Source of all values: a machine-learned model estimating the named method's output, not calculations or measurements. Some random noise has been added.

According to ML-HSE06, the association energy (energy released on pairing, with all species neutral) for MgO (Fm-3m) containing a vacant O site and one Cu atom in place of a host Mg atom as nearest neighbours equals 4.70 eV.
With exchange and correlation described by ML-HSE06, the pair dissociation energy (energy needed to split the neutral pair into isolated neutral defects) for GaN (P63mc) containing Pd at an interstitial site and substitutional Te on the N site as nearest neighbours is about 0.91 eV.
Result for the nearest-neighbour configuration of Li at an interstitial site and interstitial O in wurtzite AlN, ML-HSE06 level, defect-pair binding energy (all species neutral, positive for attraction): 3.4 eV.
In the case of Br at a site normally held by O next to an extra Mo atom between lattice sites in β-Ga2O3, the neutral-pair binding energy (positive when the pair is more stable than its separate neutral parts) from ML-HSE06 is -1.05 eV.
The defect-pair binding energy for Se on the O sublattice and interstitial Ti side by side in HfZrO4 (Pc) (remark: all defects neutral), according to ML-HSE06, is 0.0 eV.
